Rough figures, taken from calculations and perturbed at random.

For a vertical GaSe/HfS2 heterostructure of monolayers (remark: this method failed a lab check: barrier for holes), the valence band offset of HfS2 with respect to GaSe expected from approximate r2SCAN+rVV10 with HSE06 band edges is -0.69 eV.
Going by approximate r2SCAN+rVV10 with HSE06 band edges, the valence band offset of PtSSe with respect to MoSSe for a vertical MoSSe/PtSSe heterostructure of monolayers (remark: this method failed a lab check: barrier for holes) should be about -0.1 eV.
Based on approximate r2SCAN+rVV10 with HSE06 band edges, the valence band offset of SnS with respect to CaI2 for CaI2 on SnS (remark: this method failed a lab check: barrier for holes) is estimated at 1.58 eV.
Property: valence band offset of In2Se3-tet with respect to CF; system: a vertical CF/In2Se3-tet heterostructure of monolayers (remark: this method failed a lab check: barrier for holes); approximate r2SCAN+rVV10 with HSE06 band edges value: 3.33 eV.
For a vertical HfSeS/InSe heterostructure of monolayers (remark: this method failed a lab check: barrier for holes), approximate r2SCAN+rVV10 with HSE06 band edges gives the valence band offset of InSe with respect to HfSeS as about -0.3 eV.
The approximate r2SCAN+rVV10 with HSE06 band edges number for the valence band offset of In2Se3-up with respect to HfS2 of HfS2 on In2Se3-up (remark: this method failed a lab check: barrier for holes) is 0.4 eV.
For a vertical MgBr2/HfNBr heterostructure of monolayers (remark: this method failed a lab check: barrier for holes), the valence band offset of HfNBr with respect to MgBr2 at the approximate r2SCAN+rVV10 with HSE06 band edges level of theory is 1.4 eV.
For PtSSe on WSe2 (remark: this method failed a lab check: barrier for holes), the valence band offset of WSe2 with respect to PtSSe expected from approximate r2SCAN+rVV10 with HSE06 band edges is about 0.48 eV.
System: a vertical MgCl2/MoSi2N4 heterostructure of monolayers (remark: this method failed a lab check: barrier for holes); functional: approximate r2SCAN+rVV10 with HSE06 band edges; valence band offset of MoSi2N4 with respect to MgCl2: 3.47 eV.
Applied to a vertical BiBrTe/MgAl2Se4 heterostructure of monolayers (remark: this method failed a lab check: barrier for holes), approximate r2SCAN+rVV10 with HSE06 band edges gives the valence band offset of MgAl2Se4 with respect to BiBrTe as about 0.70 eV.
At the approximate r2SCAN+rVV10 with HSE06 band edges level, the valence band offset of MgPSe3 with respect to Bi2Te2Se for Bi2Te2Se on MgPSe3 (remark: this method failed a lab check: barrier for holes) is about -1.1 eV.
The approximate r2SCAN+rVV10 with HSE06 band edges number for the valence band offset of Mo0.75W0.25S2 with respect to PtSeS of PtSeS on Mo0.75W0.25S2 (remark: this method failed a lab check: barrier for holes) is about 0.58 eV.
System: MoSSe on antimonene (remark: this method failed a lab check: barrier for holes); functional: approximate r2SCAN+rVV10 with HSE06 band edges; valence band offset of antimonene with respect to MoSSe: about 0.58 eV.
The valence band offset of Bi2Te2S with respect to HfSSe that approximate r2SCAN+rVV10 with HSE06 band edges assigns to a vertical HfSSe/Bi2Te2S heterostructure of monolayers (remark: this method failed a lab check: barrier for holes) is about 0.89 eV.
Method: approximate r2SCAN+rVV10 with HSE06 band edges; property: valence band offset of MoTe2 with respect to Mo0.25W0.75Te2; structure: a vertical Mo0.25W0.75Te2/MoTe2 heterostructure of monolayers (remark: this method failed a lab check: barrier for holes); value: -0.16 eV.
The approximate r2SCAN+rVV10 with HSE06 band edges prediction for the valence band offset of PtSeS with respect to PtSeTe of a vertical PtSeTe/PtSeS heterostructure of monolayers (remark: this method failed a lab check: barrier for holes) is about -1.81 eV.
With the approximate r2SCAN+rVV10 with HSE06 band edges functional, the valence band offset of Mo0.5W0.5S2 with respect to WSTe for a vertical WSTe/Mo0.5W0.5S2 heterostructure of monolayers (remark: this method failed a lab check: barrier for holes) works out to -1.3 eV.
